Rough figures, taken from calculations and perturbed at random

approximate HSE06 run on 4H-SiC, complex of the Si-on-C substitution and B on the C sublattice at nearest-neighbour separation finished: fixed-charge binding energy for B_C(0) + Si_C(0) → B_C–Si_C(0) = 1.09 eV
approximate HSE06 run on monoclinic HfO2 (P21/c), Ca on Hf's site next to Sr on Hf's site (remark: the host may rearrange around Ca_Hf–Sr_Hf(-1); the host may rearrange around Ca_Hf(0)) finished: binding energy (positive if they attract) (Ca_Hf(0) + Sr_Hf(-1) → Ca_Hf–Sr_Hf(-1)) = 1.24 eV